YHoTa4Se4O9 (R3m), Se vacancy
functional: ML-HSE06 hybrid DFT
remark: further charges may be stable; 4f levels left out
(+/0) charge transition level above the VBM: 2.0 eV

AgAlO2 (P63/mmc), C on O's site
functional: ML-DD-RSH-CAM
remark: further charges may be stable
(+/0) charge transition level above the VBM: 1.3 eV

CaSO$_{4}$ (No. 63), In$_\text{O}$
functional: ML-HSE06 hybrid DFT
remark: further charges may be stable
(+/0) charge transition level above the VBM: 4.3 eV

GeSiAs$_{2}$ (No. 160), O$_\text{As}$
functional: ML-HSE06 hybrid DFT
remark: further charges may be stable
(+/0) charge transition level above the VBM: 0.0 eV

MnP$_{4}$ (No. 9), Se$_\text{P}$
functional: ML-r2SCAN with HSE06 band edges
remark: further charges may be stable
(+/0) charge transition level above the VBM: 1.2 eV

Mo$_{2}$Zn$_{3}$O$_{9}$ (No. 11), Al$_\text{Zn}$
functional: ML-r2SCAN with HSE06 band edges
remark: further charges may be stable
(+/0) charge transition level above the VBM: 3.4 eV

MgBi$_{2}$Se$_{4}$ (No. 166), Al$_\text{Mg}$
functional: ML-r2SCAN+rVV10 with HSE06 band edges
remark: further charges may be stable
(+/0) charge transition level above the VBM: 1.2 eV

Ca3LaP3 (P213), P vacancy
functional: ML-DD-RSH-CAM
remark: further charges may be stable
(+/0) charge transition level above the VBM: 1.6 eV

LaSiP$_{3}$ (No. 14), O$_\text{P}$
functional: ML-HSE06 hybrid DFT
remark: further charges may be stable
(+/0) charge transition level above the VBM: 1.2 eV

fluorite CaF$_{2}$, S$_\text{F}$
functional: ML-r2SCAN with HSE06 band edges
remark: further charges may be stable
(+/0) charge transition level above the VBM: 3.7 eV

MgSrP$_{3}$O$_{2}$N$_{5}$ (No. 14), Al$_\text{Mg}$
functional: ML-r2SCAN with HSE06 band edges
remark: further charges may be stable
(+/0) charge transition level above the VBM: 4.8 eV

ZrHf$_{3}$O$_{8}$ (No. 1), Ti$_\text{Hf}$
functional: ML-HSE06 hybrid DFT
remark: further charges may be stable
(+/0) charge transition level above the VBM: 0.5 eV